Rough figures, taken from calculations and perturbed at random.

The lowest energy found relative to the nearest pair (charge +3, 4.5 Å apart) that approximate DFT-r2SCAN assigns to a vacant nitrogen site adjacent to phosphorus incorporated on the nitrogen sublattice in wurtzite gallium nitride (#186) is 0.46 eV.
In this work, the migration barrier (in all three dimensions) for $\mathrm{Ar_{i}}$ migration in bixbyite scandium oxide (q=0) at the approximate DFT-HSE06 level is 2.85 eV.
Within approximate r²SCAN+rVV10 with HSE06 band edges, the hole barrier from the lower sheet into the upper for monolayer Bi$_2$Te$_2$Se stacked on monolayer In2Se3-oct (remark: this method failed a lab check: barrier for holes) comes to about -1.0 eV.
For tantalum incorporated on the hafnium sublattice adjacent to sulfur incorporated on the oxygen sublattice in monoclinic hafnium oxide (#14) (remark: a level of S_O–Ta_Hf may be missing), the approximate DFT-HSE06 binding energy (positive if they attract) (S_O(0) + Ta_Hf(+1) → S_O–Ta_Hf(+1)) is 0.3 eV.
If you need the vacancy formation energy for $\mathrm{Va_{Mo}}$-mediated $\mathrm{Cr_{Mo}}$ diffusion in bcc molybdenum, approximate DFT-r2SCAN gives 3.3 eV.
In this work, the lowest energy found relative to the nearest pair (charge -2, 4.54 Å apart) for calcium incorporated on the gallium sublattice adjacent to carbon incorporated on the nitrogen sublattice in wurtzite gallium nitride (#186) at the approximate DFT-r2SCAN level is about -0.96 eV.
Turning to the Sc-for-Ga or Sc-for-In substitution at the heterointerface of In$_{0.25}$Ga$_{0.75}$N on (0001)-oriented GaN (areal density 2.85 × 10¹⁴ cm⁻²) (remark: a nearly equal site gives another shift), the approximate DFT-r2SCAN shift of the band offsets (In0.25Ga0.75N less GaN) amounts to 0.14 eV.
We consider hydrogen at an interstitial site adjacent to silicon incorporated on the gallium sublattice in monoclinic gallium oxide, for which the approximate DFT-HSE06 binding energy (positive if they attract) (between neutral defects) is -0.2 eV.
For the electron barrier from the lower sheet into the upper for monolayer MoTe$_2$ stacked on monolayer MoSSe, the approximate r²SCAN+rVV10 with HSE06 band edges value is 0.2 eV.
Note that the approximate r²SCAN (Ansatz, on a learned potential's structure, mesh ang: 32) segregation energy per defect for a Σ11(113) molybdenum grain boundary with one atom removed from each of its large-volume and small-volume sites is -3.12 eV.
Our approximate DFT-HSE06 estimate of the shift of the band offsets (Al0.25Ga0.75N less GaN) for P in place of N at the interface of Al0.25Ga0.75N on GaN(0001) (2.85×10¹⁴ per cm²) is about -0.17 eV.
The migration barrier (in all three dimensions) for $\mathrm{Va_{O}}$-mediated $\mathrm{F_{O}}$ diffusion in rutile titanium dioxide (q=+3) (remark: The guest and the vacancy have formal charges of one sign, so they may repel, and be kept together only by the definition), according to approximate DFT-HSE06, is 1.39 eV.
The entry for Si$_{0.5}$Ge$_{0.5}$ contacted by amorphous Ti$_{0.50}$(Si,Ge)0.50 (sample 6) with P in place of Ge at site 3 of plane 4 (neighboring atoms: 1 Ge, 3 Si) records the approximate HSE06 + SOC segregation energy from the bulk as about -0.81 eV.
What does approximate DFT-r2SCAN give for the unrelaxed work of separation of the Ta$_3$Ag/a-SiO$_2$ interface (remark: a learned potential made the glass)? about 1.2 J/m².
Based on approximate r²SCAN+rVV10 with HSE06 band edges, the hole barrier from the lower sheet into the upper for monolayer MgCl$_2$ stacked on monolayer WSi$_2$N$_4$ (remark: this method failed a lab check: barrier for holes) is estimated at 3.39 eV.
Next is $\mathrm{Va_{Hf}}$-mediated $\mathrm{Y_{Hf}}$ diffusion in monoclinic hafnium oxide (q=-5) (remark: The guest and the vacancy have formal charges of one sign, so they may repel, and be kept together only by the definition), where approximate DFT-HSE06 puts the top of the highest hop in which the guest moves at 1.99 eV.
For a system consisting of Cl as an interstitial at the interface of Si0.5Ge0.5 on Si(110) (1.19×10¹⁴ per cm²) (remark: the alloy is an ordered stand-in), the approximate DFT-r2SCAN segregation energy (from the interior of Si0.5Ge0.5) is about 0.01 eV.
If you need the migration barrier (in all three dimensions) for $\mathrm{Mg_{i}}$ migration in wurtzite gallium nitride (q=+2), approximate DFT-r2SCAN gives 2.13 eV.
